Surrogate-model predictions

According to surrogate r²SCAN+rVV10, a film of Pt6Si5(001) [P21/m] on Ir(111) [Fm-3m] has a W_sep of 4.75 J m-2.

According to surrogate r²SCAN+rVV10, a film of IrO2(110) [P42/mnm] on ZrMo2(110) [Fd-3m] has a W_sep of 5.16 J m-2.

According to surrogate r²SCAN+rVV10, P4/mmm FePt(101) on R-3m PtCoO2(0001) has a W_sep of 4.94 J m-2.

According to surrogate r²SCAN+rVV10, a film of SiO2(001) [I-42d] on ZnAl2S4(100) [Fd-3m] has a W_sep of 2.07 J m-2.